Surrogate-model predictions for known or invented materials (not first-principles results)

Compound, Method, Remark, Schottky barrier to the conduction band [eV]
1L-SnO/MoSi2(110), ML-r²SCAN+rVV10 with HSE06 band edges, this method failed a lab check, 1.62
1L-TiS3/ZrSiTe, ML-r²SCAN+rVV10 with HSE06 band edges, this method failed a lab check, 0.37
1L-Bi2Se3/Mo(110), ML-r²SCAN+rVV10 with HSE06 band edges, this method failed a lab check, -0.48
monolayer GaTe on Ru(10-10), ML-r²SCAN+rVV10 with HSE06 band edges, this method failed a lab check, 0.83
1L-GaSe/Rh(111), ML-r²SCAN+rVV10 with HSE06 band edges, this method failed a lab check, 1.07
1L-phosphorene/Bi(01-12), ML-r²SCAN+rVV10 with HSE06 band edges, this method failed a lab check, 0.48
monolayer SnO on VN(100), ML-r²SCAN+rVV10 with HSE06 band edges, this method failed a lab check, 1.45
1L-BiOBr/Al(110), ML-r²SCAN+rVV10 with HSE06 band edges, this method failed a lab check, -0.51
1L-GeSe/ZrSiTe, ML-r²SCAN+rVV10 with HSE06 band edges, this method failed a lab check, 1.57
1L-Sb2Te3/Sb(01-12), ML-r²SCAN+rVV10 with HSE06 band edges, this method failed a lab check, -0.15
monolayer GaS on graphite, ML-r²SCAN+rVV10 with HSE06 band edges, this method failed a lab check, 0.99
monolayer PdSe2 on Pd(100), ML-r²SCAN+rVV10 with HSE06 band edges, this method failed a lab check, 0.98
monolayer SnSe on Pb(100), ML-r²SCAN+rVV10 with HSE06 band edges, this method failed a lab check, 0.65
1L-InSe/Ga(010), ML-r²SCAN+rVV10 with HSE06 band edges, this method failed a lab check, 0.28
1L-WSi2N4/Pd(111), ML-r²SCAN+rVV10 with HSE06 band edges, this method failed a lab check, 1.34
1L-SnSe/Y(0001), ML-r²SCAN+rVV10 with HSE06 band edges, this method failed a lab check, 0.71
1L-Bi2Te3/Mo(110), ML-r²SCAN+rVV10 with HSE06 band edges, this method failed a lab check, -0.68
1L-GaS/AuIn2(111), ML-r²SCAN+rVV10 with HSE06 band edges, this method failed a lab check, 0.60
1L-ZrS2/Sb(0001), ML-r²SCAN+rVV10 with HSE06 band edges, this method failed a lab check, 0.25
monolayer GaS on Ru(10-10), ML-r²SCAN+rVV10 with HSE06 band edges, this method failed a lab check, 0.90
monolayer InSe on VS2, ML-r²SCAN+rVV10 with HSE06 band edges, this method failed a lab check, 1.40
monolayer SnSe on NbSe2, ML-r²SCAN+rVV10 with HSE06 band edges, this method failed a lab check, 1.55
1L-SnS/Cu3Au(111), ML-r²SCAN+rVV10 with HSE06 band edges, this method failed a lab check, 1.00
monolayer PdS2 on MoSi2(110), ML-r²SCAN+rVV10 with HSE06 band edges, this method failed a lab check, 0.67